Predictions of a model fitted to DFT for materials that may not exist

When IrZr on amorphous Al2O3 with 2 O/nm² between them is calculated with ML-r2SCAN (remark: a learned potential made the glass), the work of separation with slabs frozen at the interface geometry is 3.23 J m⁻².
We ran ML-r2SCAN on the amorphous silica/Ru$_{3}$Lu interface (remark: a learned potential made the glass) and found that its work of separation with slabs frozen at the interface geometry is 1.88 J m⁻².